a-In$_{0.45}$Ba$_{0.31}$Mg$_{0.21}$Si$_{0.03}$O$_{1.255}$ was studied in ML-r2SCAN+rVV10 (remark: a learned potential made the glass), where its formation energy per atom (E$_{form}$) equals -2.4 eV per atom.
Within ML-r2SCAN with HSE06 band edges, the Mg/c-BN(110) metal-semiconductor junction (remark: this method failed a lab check) is found to have an n-type SBH of 2.5 eV.